The following values are all machine-learning estimates of the named functional's results, rather than calculations or measurements. Some random noise has been added.

Modelling a single aluminum interstitial in the interfacial region of ZrVSi (relaxed from COD 9008332)/Ge(110) (remark: an idealized interface) with estimated r2SCAN meta-GGA, one finds that the segregation energy (dopant energy at the best interface site minus that inside the semiconductor) is -3.34 eV.
In estimated r2SCAN meta-GGA, the work of adhesion (energy per area to part the interface into relaxed surfaces, leaving the impurity where the energy is lower) associated with the Bi(0001)-on-YB6(111) interface carrying titanium at 1.00 monolayer coverage (remark: not checked against measurements) is 1.8 J m-2.
Based on estimated r2SCAN meta-GGA, the segregation energy (final minus initial energy as the dopant leaves the semiconductor interior for the best interface site) for interstitial oxygen where LaS meets Ge(001) (remark: an idealized interface) is estimated at -3.0 eV.
Here the binding energy of the complex (positive means attraction) for neutral defects for a nearest-neighbor As$_{Ga}$–F$_{i}$ pair in monoclinic Ga$_2$O$_3$ is given by estimated HSE06 hybrid DFT as 3.77 eV.
For the dopant segregation energy of scandium at an interstitial site at the interface between Ti5Si3 and Ge(001) (remark: an idealized interface), estimated r2SCAN meta-GGA yields -2.2 eV.
In the case of interstitial Hf next to interstitial Li in rutile GeO2 (P42/mnm), the binding energy Eb (positive means attraction) for neutral pair from neutral constituents from estimated HSE06 hybrid DFT is -0.6 eV.
Applied to the AgMg(110)-on-bixbyite-type In2O3(110) interface carrying 7.6e14 sulfur atoms per square centimetre (remark: not checked against measurements), estimated r2SCAN meta-GGA gives the separation energy per unit area (after relaxation, impurity kept on the side that minimizes the energy) as about 1.82 J m-2.
[estimated r2SCAN meta-GGA] The segregation energy (energy change on moving the dopant from inside the semiconductor to its most stable interface site) for indium on the Si sublattice in the interfacial region of AuCu3 (relaxed from COD 9013496)/Si(001) (remark: an idealized interface) is -1.26 eV.
The relaxed adhesion energy (work per area to split the interface, minimized over which surface keeps the impurity) that estimated r2SCAN meta-GGA assigns to Fe(110) on Pt-terminated PtCoO2(0001) with an amount of boron equivalent to 1/2 ML where the two meet (remark: not checked against measurements) is 4.8 J m-2.
The estimated r2SCAN meta-GGA result for the interfacial segregation energy of titanium at an interstitial site where a-Si0.7Ge0.3O2 meets Si(001) (remark: an idealized interface; a learned potential made the glass) is about -2.9 eV.
Entry for the vacancy-molybdenum pair (V$_{\mathrm{Ga}}$–Mo$_{\mathrm{Ga}}$) in GaAs (gallium monoarsenide): estimated HSE06 hybrid DFT binding energy E$_{b}$ (energy released on pairing) for neutral pair from neutral constituents = 0.9 eV.
The estimated r2SCAN meta-GGA data give the segregation energy (dopant energy at the best interface site minus that inside the semiconductor) for a substitutional selenium atom at the interface between Ti3Cu4 and Si(110) (remark: an idealized interface) as -2.7 eV.
If estimated HSE06 hybrid DFT is used for a monovacancy with two Sb substituted in its first shell in diamond-cubic Ge with the Cu_i defect attached, the resulting trapping energy (energy released when the neutral cluster binds one more neutral interstitial) is 2.7 eV.
We consider a boron interstitial defect paired with a gold interstitial defect (B_{i}–Au_{i}) in zircon (ZrSiO4), for which the estimated HSE06 hybrid DFT binding energy (positive if they attract) (between neutral defects) is about 2.75 eV.
Going by estimated HSE06 hybrid DFT, the E_bind for neutral defects (energy released on pairing) for interstitial Pd next to interstitial Pd in beta-Si3N4 (P63/m) should be about 1.8 eV.
